Machine-learned estimates follow: all values approximate what the named method would give, and none is a calculation or measurement. Some random noise has been added.

Applied to one N atom in place of a host Ge atom at an interface site in the Ta2C/Ge(111) stack (remark: an idealized interface), ML-estimated r2SCAN gives the segregation energy (minimum dopant energy over interface sites minus its energy within the semiconductor) as about -3.8 eV.
Our ML-estimated r2SCAN estimate of the segregation energy (best interface site versus semiconductor bulk, negative values favour pile-up) for an extra B atom between lattice sites at the interface between HfSi2 and Ge(001) (remark: an idealized interface) is -4.16 eV.
If ML-estimated r2SCAN is used for an interface between HfSn and Si(001) containing an extra W atom between lattice sites (remark: an idealized interface), the resulting dopant segregation energy (best interface site relative to the semiconductor interior, negative if the interface is preferred) is -2.7 eV.
In the ML-estimated r2SCAN description of a single N interstitial at the interface of SrSi on SiGe(110) (remark: an idealized interface), the segregation energy (dopant energy at the best interface site minus that inside the semiconductor) is -2.2 eV.
If you need the minimum segregation energy (interface minus semiconductor interior, at the most favourable site) for interstitial W at the plane of contact between V and Ge(001) (remark: an idealized interface), ML-estimated r2SCAN gives -4.3 eV.
